# Output of a DFT surrogate for known or invented materials

Formula	Symmetry	Case	Method	Remark	Result
trigonal La2Sc2Mo5N9	#156	-	ML-r²SCAN	-	E_f -1.14 eV atom⁻¹
orthorhombic BiSc2TaO8	#65	-	ML-r²SCAN	-	shear elastic modulus 89 GPa
In0.25Ga0.75As0.3125P0.6875–In0.5Al0.1875Ga0.3125P heterointerface (substrate: GaAs(001))	-	-	ML-HSE06 + spin-orbit coupling	this method failed a lab check	valence band offset (first layer relative to the second layer) 0.31 eV
cubic Fr2NaIrF6	#225	-	ML-r²SCAN	-	incompressibility 43.7 GPa
trigonal Lu4MgZn3O10	#143	-	ML-r²SCAN	-	incompressibility 149 GPa
PtBi on ZnO(0001)	-	-	ML-r2SCAN with HSE06 band edges	this method failed a lab check	Schottky barrier height for electrons -0.43 eV
iron platinum (100) (P4/mmm)/boron phosphide (111)B (F-43m) interface	-	-	ML-r2SCAN+rVV10 with HSE06 band edges	this method failed a lab check	Schottky barrier height for electrons 1.24 eV
In2HfO5	P1	-	ML-HSE06	-	predicted E_g 3.37 eV
trigonal In2Ge3Sb2	#143	-	ML-r2SCAN+rVV10	-	E_f -0.03 eV atom⁻¹
triclinic Tb3In3Sb5Rh3O21	#2	-	ML-r²SCAN	-	electron effective mass m* 1.12 m0
triclinic KAg2Te3H3O9	#2	-	ML-r2SCAN+rVV10	-	predicted E_g 2.75 eV
triclinic MgSn2Br3Cl3	#1	-	ML-r2SCAN+U+rVV10	-	E_f -1.31 eV atom⁻¹
melt-quenched amorphous Sr0.62Si0.19Al0.15Ti0.04Ox	-	-	ML-HSE06	a learned potential made the glass	predicted E_g including tail states 4.74 eV
tetragonal ZnInAlS4	#82	(100) face	ML-r²SCAN	-	ionisation energy 6.65 eV
Y2Zr3Cd3NO2	P3	(10-10) surface	ML-r²SCAN	-	surface energy σ 1.30 J/m^2
monoclinic C14H10HgN6S2	#15	-	ML-r2SCAN+rVV10	-	E_f 0.11 eV atom⁻¹
cubic Sc3Ge	#225	(110) face	ML-RPBE	-	RPBE adsorption energy of C 0.48 eV
amorphous Sc65Al19Mg16 oxide	-	-	ML-r2SCAN+rVV10	a learned potential made the glass	modulus of elasticity in tension 137 GPa
Mg2(BO3)F	Pnma	Be on B's site	ML-r2SCAN with HSE06 band edges	further charges may be stable	(0/-) charge transition level above the VBM 1.86 eV
hexagonal BaAg2Al3	#191	(10-11) face	ML-r²SCAN	-	surface energy σ 0.89 J/m^2
melt-quenched amorphous Sb0.4Se0.27Te0.21Ag0.12	-	-	ML-r2SCAN with HSE06's shift	a learned potential made the glass; this method failed a lab check	predicted optical band gap E_g from the Tauc plot 0.67 eV
Mg4MnNbN6	C2	(11-2) surface	ML-r²SCAN	-	surface energy σ 1.08 J/m^2
orthorhombic Na2CaO2	#72	(010) face	ML-r²SCAN	-	ionisation energy 3.39 eV
orthorhombic ordered Mg0.25Cd0.75O	#31	Mg interstitial	ML-r2SCAN with HSE06 band edges	further charges may be stable	(+/0) charge transition level above the VBM 1.84 eV
melt-quenched amorphous Ti0.69Al0.2Si0.11Ox	-	-	an ML model of a learned potential	-	ρ_mass 3.83 g/cc
tetragonal La7V6Se7	#123	-	ML-PBEsol	-	incompressibility 82 GPa
orthorhombic SrMnS2	#63	Zn on the Mn site	ML-r2SCAN with HSE06 band edges	further charges may be stable	(0/-) charge transition level above the VBM 2.70 eV
melt-quenched amorphous Se0.54Te0.29Ge0.17	-	-	ML-r2SCAN with HSE06's shift	a learned potential made the glass; this method failed a lab check	predicted optical band gap E_g from the Tauc plot 1.14 eV
Co2Pd6B	Fm-3m	(210) surface	ML-r²SCAN	-	surface energy σ 1.60 J/m^2
triclinic PtO(SO4)	#2	(101) face	ML-r²SCAN	-	ionisation energy 7.93 eV
lutetium (10-10) (P63/mmc)/tetracalcium trialuminate (100) (I-43m) interface	-	-	ML-r2SCAN+rVV10 with HSE06 band edges	this method failed a lab check	Schottky barrier height for electrons 0.64 eV
Tb6Al5Ni6Pd8Au6	P-4m2	-	ML-r²SCAN	4f levels left out	predicted E_g 0.00 eV